Rough figures, taken from calculations and perturbed at random

approximate HSE06 gives As substituting for Si next to Cl replacing a C atom in 4H-SiC (remark: As_Si–Cl_C(+4) may not be converged) a E_C − ε(+4/+3) of 3.53 eV.

approximate HSE06 predicts that N on O's site next to Si on Zr's site in m-ZrO2 has a binding energy of the pair in charge state +2 of 1.66 eV.